Calculated results with some random noise added

- HfO2 (No. 29), pair made of tantalum replacing hafnium and yttrium replacing hafnium (TaHf–YHf): approximate hybrid DFT (HSE06) (remark: some electrons of Ta_Hf–Y_Hf(-3) may be the host's own) (-3/-1) transition level above the valence band 5.36 eV